SiO2(001) (P41212)/BaSiF6(10-10) stack
functional: ML-r2SCAN+rVV10 with HSE06 band edges
hole barrier from the film into the substrate: 1.34 eV

amorphous La87Al13 oxynitride with 25% N
functional: ML-r2SCAN+rVV10
remark: a learned potential made the glass
density: 5.94 g/cc

Cu4SiP8 (I41/a), Cu and Si on each other's sites, charge: 0
functional: ML-r2SCAN meta-GGA
ΔE for site exchange of a nearby atom pair: 2.60 eV

glassy ZrO2–TiO2–Ta2O5 (54.4 mol% ZrO2, 43.1 mol% TiO2, 2.6 mol% Ta2O5)
functional: ML-r2SCAN with HSE06's shift
remark: a learned potential made the glass; this method failed a lab check
predicted E_Tauc: 4.27 eV

In2STe3Zn (P1), (1 1 -1) face
functional: ML-r2SCAN+rVV10
ionisation energy: 5.66 eV

a-ScTaO4 on MoSe2 monolayer
functional: ML-r2SCAN with hybrid band edges
remark: a learned potential made the glass; this method failed a lab check
electron barrier from the semiconductor into the insulator: 1.35 eV

Ga (elemental gallium) (Fm-3m), Nb as a dilute alloying solute
functional: ML-r2SCAN meta-GGA
enthalpy of solution from the pure element: -0.50 eV

Ga0.5625In0.4375As/InP grown on In0.25Al0.75As(001)
functional: ML-HSE06 + spin-orbit coupling
remark: this method failed a lab check
electron barrier from the first layer into the second layer: 0.24 eV

AgAl3Au2Ti3 (Cmcm), (1 1 1) face
functional: ML-r2SCAN meta-GGA
electron work function: 4.20 eV

NaBr(100)/Pt2B(10-10) junction
functional: ML-r2SCAN+rVV10
remark: this method failed a lab check
W_sep: 0.62 J m-2

Ti3AlC(100)/Cu3TaS4(100) junction
functional: ML-r2SCAN+rVV10
remark: this method failed a lab check
W_sep: 1.85 J m-2

BaVSe4 (P21/c)
functional: ML-r2SCAN meta-GGA
ε_inf: 7.83

CuPt2Ti (Pmmn), (0 0 1) face
functional: ML-r2SCAN meta-GGA
surface energy: 1.82 J m-2

Fe2TeS6 (C2/m)
functional: ML-r2SCAN+rVV10
electron band mass: 1.20 m_e

a-HfO2/crystalline Fe3La interface
functional: ML-r2SCAN meta-GGA
remark: a learned potential made the glass; this method failed a lab check
effective metal work function: 3.51 eV

double perovskite strontium magnesium tungstate (I4/m), neodymium substitutional on strontium, in the growth that favours it most
functional: ML-r2SCAN with HSE06 band edges
remark: further charges may be stable
defect formation energy E^f for a mid-gap Fermi level: -1.20 eV

Cd4Mo2O22ThV4 (P-3m1)
functional: ML-r2SCAN meta-GGA
high-frequency dielectric constant ε∞ (r2SCAN): 3.90

F6GaHfPd (C2/c)
functional: ML-r2SCAN+U
remark: without LO-TO splitting
highest-frequency Γ mode without LO–TO splitting: 568 cm-1

Ca2Mg2P3 (C2/m)
functional: ML-r2SCAN and r2SCAN+rVV10
static relative permittivity: 14.5

InMg5Sc4 (C2/m)
functional: ML-r2SCAN meta-GGA
bulk modulus B0: 52 GPa

GeInPt2Sr (P4/nmm), (0 0 1) face
functional: ML-r2SCAN meta-GGA
surface energy: 1.01 J m-2

EuMn2Sb2 (P-3m1)
functional: ML-r2SCAN+rVV10
shear modulus of elasticity: 27.3 GPa

Pt(111)/SrNb4O6(001) junction
functional: ML-r2SCAN+rVV10
remark: this method failed a lab check
W_sep: 2.20 J m-2

Nb4VP6 (P-6c2)
functional: ML-r2SCAN meta-GGA
shear modulus of elasticity: 101 GPa